Estimates, from a fitted model

# ML-estimated thermal conductivity [W/(m K)]; ML-estimated highest optical phonon frequency [meV]; ML-estimated linear thermal expansion coefficient [10⁻⁶/K]; ML-estimated bulk modulus [GPa]
SrLa₂GeS₆, 1.00 49.2 13 59
Be₂SnGeAs₀.₁₂P₃.₈₈, 18.3 74.6 5.5 80
AlSe, 14.3 55.1 10 30
Cu₃NbS₃.₉₈Se₀.₀₂, 3.94 53.5 12 43
BaH₂I₂O, 0.94 247 28 18
Ca₂ZnSbP, 1.66 39.3 14 50
Li₂TiSeO₆, 2.82 108 16 90
Se₀.₀₂Te₀.₉₈ (P3₂21), 1.66 19.1 28 19
Cd₂Fe₂K₄O₅Se₂, 2.10 74.7 16 46
Ca₄DyRh₃O₁₀, 2.53 81.6 11 150
TbZn₆P₅, 2.84 41.7 11 76
Sr2B4Se13, 1.21 87.1 18 26
In₈S₈.₈Te₆.₂, 1.20 38.2 13 34
NdSbTe₂O, 1.13 48.7 15 48
Tl₄Pd₀.₆Pt₂.₄Cl₁₀, 0.58 43.9 31 17
Zn2RuSe4, 2.08 34.8 11 50
Zr₀.₅₈Ti₀.₄₂CoSb, 11.9 33.5 9 130
Ca₂HfO₄, 4.15 84.7 10 130
Cs4Sn2Hg6Te11Se, 0.246 26.5 25 19
CSeO, 4.09 249 26 5.9
Lu₃FeS₆, 2.25 45.2 8 75
RbSe₃, 0.77 31.4 34 14
Na₃BPt₂, 25.3 97.8 25 54
EuNi₄Zn, 19.0 35.9 13 120